Estimates, from a fitted model

Each compound, then its ML-estimated forbidden gap [eV]
BaTa2V4In2O19 | 2.53
B0.12Ga1.88O3 (C2/m, #12) | 4.88
Tm4Ti(SeO)4 | 0.27
SnSO | 2.41
ZnS0.34O0.66 | 2.87
Ta2V2NiO11 (tantalum vanadium nickel oxide) | 2.20
Na0.3Li0.7I (sodium lithium iodide) | 5.77
K9Rb3Fe2Sn9Se26 | 1.68
K2NbAgSe4 (potassium niobium silver selenide) | 2.15
ZnS0.97Se0.03 | 3.55
Ca0.9Sr0.1Se | 3.92
AgGd(ZrO3)2 | 3.68
K2Mg2S3 (potassium magnesium sulfide) | 3.91
Sm2Zn2P2CO4 | 2.27
Cu1.44Ag0.56ZnSnSe4 | 0.98
CrSiPO6 | 3.67